ML estimates (not calculations)

With ML-DFT-HSE06, we obtain for Co3InPbS2 (R-3m, #166) an electronic contribution to the dielectric constant of 24.6.
Calculations on In2Se5 (Cc) with ML-r2SCAN and r2SCAN+rVV10 yield an electronic contribution to the dielectric constant of 7.76.
Calculations on RaPb2SeO6 (P21/c) with ML-HSE06, on the structure from r2SCAN yield a high-frequency dielectric constant (HSE06) of 4.15.
With ML-r2SCAN+U and HSE06, we obtain for Na2MgNiMo2F14 (C2/c, #15) an electronic contribution to the dielectric constant of 2.21.
Calculations on CdZn4Te5 (P21, #4) with ML-DFT-HSE06 yield an electronic contribution to the dielectric constant of 7.24.
Calculations on In2MoO6 (Pbcn, #60) with ML-DFT-r2SCAN yield an electronic contribution to the dielectric constant of 5.42.
Calculations on MgZn2BeO4 (I-42m, #121) with ML-DFT-HSE06 yield an electronic contribution to the dielectric constant of 3.32.
Calculations on NaTmF4 (P3, #143) with ML-DFT-HSE06 yield an electronic contribution to the dielectric constant of 2.23.